Calculated results with some random noise added

A complex of the Si monovacancy and O at an interstitial site at nearest-neighbour separation in diamond cubic Si was studied in approximate HSE06, where its transition level above valence band (+1/0) equals -0.02 eV.
Within approximate HSE06, the nearest-neighbour pair of one Cl atom in place of a host O atom and substitutional Zr on the Al site in sapphire (Al2O3) (remark: Cl_O–Zr_Al(-1) has rearranged away from the named sites; the host may rearrange around Cl_O–Zr_Al(-1)) is found to have a position of the 0/-1 level above the VBM of 7.74 eV.
Within approximate HSE06, Be on Ga's site next to Ca on Ga's site in monoclinic Ga2O3 (remark: the host may rearrange around Be_Ga–Ca_Ga(+1)) is found to have a transition level above valence band (+1/0) of -0.05 eV.
Within approximate HSE06, the Nb-on-Hf substitution and Zr substituting for Hf side by side in monoclinic HfO2 is found to have a 0/-1 charge-state transition energy above the VBM of 4.32 eV.
Within approximate HSE06, Hf substituting for Al next to the Ge-on-Al substitution in wurtzite AlN (P63mc) is found to have a transition level for +2/0 relative to the VBM of 3.62 eV.
The nearest-neighbour pair of substitutional Hf on the Zr site and a single Sc atom replacing Zr in monoclinic ZrO2 was studied in approximate HSE06, where its transition level above valence band (+2/0) equals 0.31 eV.
Within approximate HSE06, the Al_Ge-F_i pair in diamond-cubic Ge (Fd-3m) is found to have a ε(0/-2) above the valence band maximum of 0.62 eV.
O on C's site next to interstitial H in 4H-SiC was studied in approximate HSE06, where its transition level above valence band (+3/+1) equals -0.11 eV.
Within approximate HSE06, a V_Ti vacancy in tetragonal SrTiO3 (remark: sensitive to the host's soft mode; the perfect host can distort, which the reference lacks; the host may rearrange around v_Ti(0); v_Ti can rearrange into a lower defect) is found to have a 0/-4 level relative to the VBM of 0.84 eV.
F substituting for O paired with an O vacancy in cubic Sc2O3 (Ia-3) was studied in approximate HSE06, where its location of ε(-1/-3) above the valence band edge equals 5.92 eV.
The C_O-H_i pair in Hf0.5Zr0.5O2 in hafnia's polar orthorhombic form, with Hf and Zr in alternate (001) planes was studied in approximate HSE06 (remark: the host may rearrange around C_O–H_i(+7); C_O–H_i(+7) may not be converged), where its position of the +7/+5 level above the VBM equals 1.89 eV.
Within approximate HSE06, B on Si's site next to interstitial O in β-Si3N4 (remark: the host may rearrange around B_Si–O_i(-3); B_Si–O_i can rearrange into a lower defect) is found to have a -1/-3 thermodynamic level (from VBM) of 3.06 eV.